junction between CdS₁₋ₓSeₓ (x = 0.1875) and InP, coherently strained to (001)-oriented InP | ML-HSE06 with spin–orbit coupling (remark: this method failed a lab check) | electron barrier from the first layer into the second: 0.22 eV
junction between In₀.₁₂₅Al₀.₀₆₂₅Ga₀.₈₁₂₅As and In₀.₀₆₂₅Ga₀.₉₃₇₅As₀.₆₂₅Sb₀.₃₇₅, coherently strained to (001)-oriented GaAs | ML-HSE06 with spin–orbit coupling (remark: this method failed a lab check) | electron barrier from the first layer into the second: 0.15 eV
junction between Al₀.₈₁₂₅Ga₀.₁₈₇₅As₀.₅Sb₀.₅ and In₀.₇₅Al₀.₀₆₂₅Ga₀.₁₈₇₅As, coherently strained to (001)-oriented AlAs₀.₄₃₇₅Sb₀.₅₆₂₅ | ML-HSE06 with spin–orbit coupling (remark: this method failed a lab check) | electron barrier from the first layer into the second: -1.02 eV
junction between InP and Zn₀.₅₆₂₅Cd₀.₄₃₇₅S₀.₃₁₂₅Se₀.₆₈₇₅, coherently strained to (001)-oriented InP | ML-HSE06 with spin–orbit coupling (remark: this method failed a lab check) | electron barrier from the first layer into the second: 0.04 eV
Hg0.3125Zn0.6875S0.1875Se0.8125/Ge on Al0.0625Ga0.9375As0.4375P0.5625(001) | ML-HSE06 with spin–orbit coupling (remark: this method failed a lab check) | electron barrier from the first layer into the second: 0.46 eV
junction between ZnSe and In₀.₈₁₂₅Ga₀.₁₈₇₅As₀.₀₆₂₅P₀.₉₃₇₅, coherently strained to (001)-oriented GaAs | ML-HSE06 with spin–orbit coupling (remark: this method failed a lab check) | electron barrier from the first layer into the second: -0.27 eV
junction between InₓGa₁₋ₓAs (x = 0.5625) and Al₀.₃₁₂₅Ga₀.₆₈₇₅As₀.₈₁₂₅P₀.₁₈₇₅, coherently strained to (001)-oriented GaAs | ML-HSE06 with spin–orbit coupling (remark: this method failed a lab check) | electron barrier from the first layer into the second: 0.73 eV
junction between ZnTe and AlₓGa₁₋ₓSb (x = 0.8125), coherently strained to (001)-oriented GaAs | ML-HSE06 with spin–orbit coupling (remark: this method failed a lab check) | electron barrier from the first layer into the second: -0.52 eV
junction between ZnS₁₋ₓSeₓ (x = 0.875) and HgₓMg₁₋ₓS (x = 0.125), coherently strained to (001)-oriented GaAs | ML-HSE06 with spin–orbit coupling (remark: this method failed a lab check) | electron barrier from the first layer into the second: -0.10 eV
junction between Si₁₋ₓSnₓ (x = 0.0625) and Si₁₋ₓGeₓ (x = 0.9375), coherently strained to (001)-oriented Si₀.₈₇₅Ge₀.₁₂₅ | ML-HSE06 with spin–orbit coupling (remark: this method failed a lab check) | electron barrier from the first layer into the second: 0.38 eV
junction between MgS₁₋ₓSeₓ (x = 0.0625) and Zn₀.₆₈₇₅Mg₀.₃₁₂₅S₀.₅₆₂₅Se₀.₄₃₇₅, coherently strained to (001)-oriented InP | ML-HSE06 with spin–orbit coupling (remark: this method failed a lab check) | electron barrier from the first layer into the second: -0.51 eV
junction between InₓGa₁₋ₓAs (x = 0.5) and GaAs, coherently strained to (001)-oriented GaAs | ML-HSE06 with spin–orbit coupling (remark: this method failed a lab check) | electron barrier from the first layer into the second: 0.35 eV
junction between In₀.₁₈₇₅Al₀.₁₈₇₅Ga₀.₆₂₅N and MgO, coherently strained to (0001)-oriented GaN | ML-HSE06 with spin–orbit coupling (remark: this method failed a lab check) | electron barrier from the first layer into the second: 1.36 eV
junction between In₀.₀₆₂₅Al₀.₂₅Ga₀.₆₈₇₅N and AlₓGa₁₋ₓN (x = 0.4375), coherently strained to (101̄0)-oriented GaN | ML-HSE06 with spin–orbit coupling (remark: this method failed a lab check) | electron barrier from the first layer into the second: 0.35 eV
junction between GaAs₁₋ₓPₓ (x = 0.25) and AlAs₁₋ₓPₓ (x = 0.6875), coherently strained to (110)-oriented InAs | ML-HSE06 with spin–orbit coupling (remark: this method failed a lab check) | electron barrier from the first layer into the second: 0.45 eV
junction between In₀.₃₇₅Ga₀.₆₂₅As₀.₅Sb₀.₅ and In₀.₂₅Al₀.₂₅Ga₀.₅As₀.₂₅Sb₀.₇₅, coherently strained to (001)-oriented GaSb | ML-HSE06 with spin–orbit coupling (remark: this method failed a lab check) | electron barrier from the first layer into the second: 0.44 eV
junction between GaAs₁₋ₓPₓ (x = 0.5625) and In₀.₆₈₇₅Ga₀.₃₁₂₅As₀.₁₈₇₅P₀.₈₁₂₅, coherently strained to (001)-oriented InP | ML-HSE06 with spin–orbit coupling (remark: this method failed a lab check) | electron barrier from the first layer into the second: -0.16 eV
junction between MgS₁₋ₓSeₓ (x = 0.1875) and AlAs, coherently strained to (110)-oriented Si₀.₇₈₁₂₅Ge₀.₂₁₈₇₅ | ML-HSE06 with spin–orbit coupling (remark: this method failed a lab check) | electron barrier from the first layer into the second: -0.23 eV
Si0.84375Ge0.125Sn0.03125/Ge on Si0.25Ge0.75(001) | ML-HSE06 with spin–orbit coupling (remark: this method failed a lab check) | electron barrier from the first layer into the second: 0.57 eV
junction between AlP₁₋ₓSbₓ (x = 0.0625) and AlAs, coherently strained to (001)-oriented GaAs | ML-HSE06 with spin–orbit coupling (remark: this method failed a lab check) | electron barrier from the first layer into the second: 0.42 eV
junction between AlAs₁₋ₓPₓ (x = 0.1875) and AlₓGa₁₋ₓAs (x = 0.9375), coherently strained to (001)-oriented GaAs | ML-HSE06 with spin–orbit coupling (remark: this method failed a lab check) | electron barrier from the first layer into the second: 0.12 eV
junction between ZnSe and Si₁₋ₓGeₓ (x = 0.84375), coherently strained to (001)-oriented Si₀.₃₄₃₇₅Ge₀.₆₅₆₂₅ | ML-HSE06 with spin–orbit coupling (remark: this method failed a lab check) | electron barrier from the first layer into the second: 0.03 eV
junction between GaAs₁₋ₓSbₓ (x = 0.6875) and Zn₀.₈₁₂₅Cd₀.₁₂₅Mg₀.₀₆₂₅Te, coherently strained to (001)-oriented GaAs | ML-HSE06 with spin–orbit coupling (remark: this method failed a lab check) | electron barrier from the first layer into the second: 0.24 eV
In0.5Ga0.5As/CdS on InP0.9375Sb0.0625(110) | ML-HSE06 with spin–orbit coupling (remark: this method failed a lab check) | electron barrier from the first layer into the second: 0.12 eV